Predictions of a model fitted to DFT for real and hypothetical materials (not first-principles results)

| Crystal | Space group | Case | Functional | Remark | Result |
|---|---|---|---|---|---|
| rhombohedral thallium bismuth telluride (0001)/cubic zinc selenide (110) | - | - | ML-r2SCAN+rVV10 | this method failed a lab check | separation work 0.24 J m-2 |
| CsTlCeBr6 | P-31c | - | ML-r2SCAN+rVV10 | - | average electron effective mass 48 mₑ |
| Ba5HfTi3O13 | Aea2 | - | ML-r2SCAN | - | εs 42.2 |
| Tl2S (thallium(I) sulfide) | Fm-3m | - | ML-HSEsol | - | εs 25.8 |
| Ra6Hf6Si9Hg2Te4O46 | P213 | - | ML-r2SCAN | - | high-frequency dielectric constant 3.64 |
| (1 1 1)-oriented YSc3Ge2Ru2 surface | Cmcm | - | an ML model of the study of adsorption in HSE06 (starting from r2SCAN's structures) | - | HSE06-calculated hydrogen adsorption energy ΔE_H -1.14 eV |
| a-B0.6Ga0.4O1.5 deposited on SiGe | - | - | ML-r2SCAN with hybrid band edges | a learned potential made the glass; this method failed a lab check | electron tunneling barrier 1.71 eV |
| MgO | Fm-3m | Mg migration by the interstitial mechanism, charge: 2, path: the easiest | ML-r2SCAN on a learned potential's paths | - | activation energy for migration 0.87 eV |